Q: What does ML-r²SCAN with HSE06 band edges give for an oxygen monovacancy in hexagonal Ca4(O2)F6 (No. 194) (remark: further charges may be stable)?
A: The (+/0) level relative to the valence band maximum is 1.12 eV.

Task: estimate the ML-r²SCAN with HSE06 band edges result for Al on Na's site in Na2Sr7Al2Ge5 (F-43m) (remark: further charges may be stable).
Answer: (+/0) level relative to the valence band maximum 0.56 eV

Task: estimate the ML-HSE result for Cr on Mg's site in Cu2MgSiSe2S2 (Fmm2) (remark: further charges may be stable).
Answer: (+/0) level relative to the valence band maximum 0.08 eV

Task: estimate the ML-r²SCAN with HSE06 band edges result for a magnesium dopant on a copper site in wurtz-stannite Cu2CdSiS4 (remark: further charges may be stable).
Answer: (+/0) level relative to the valence band maximum 2.28 eV

Task: estimate the ML-HSE result for a fluorine dopant on an oxygen site in monoclinic BaRaUMoO8 (No. 15) (remark: further charges may be stable).
Answer: (+/0) level relative to the valence band maximum 2.62 eV

Q: What does ML-HSE give for a sulfur-on-magnesium antisite in orthorhombic Mg2ZnS3 (No. 36) (remark: further charges may be stable)?
A: The (+/0) level relative to the valence band maximum is 1.01 eV.

Q: What does ML-r²SCAN+rVV10 with HSE06 band edges give for a nitrogen dopant on an oxygen site in monoclinic SnHPO4 (No. 14) (remark: further charges may be stable)?
A: The (+/0) level relative to the valence band maximum is 0.66 eV.

Task: estimate the ML-DD-RSH-CAM result for interstitial oxygen in monoclinic LiSbTe3O12 (No. 3) (remark: further charges may be stable).
Answer: (+/0) level relative to the valence band maximum 3.25 eV